Zr4NbNiSe8 (Cm)
functional: ML-r2SCAN+rVV10
A^U: 0.51